Estimated by a model fitted to DFT

[surrogate r2SCAN+rVV10] F-43m zinc sulfide (100) with an I-42m silver zinc tin sulfide (001) overlayer: work of separation = 1.18 J m⁻²
[surrogate r2SCAN+rVV10] strontium(001)/MnP-type nickel monosilicide (011) (remark: this method has passed no lab check, and failed one on pairs that react): work of separation = 2.24 J m⁻²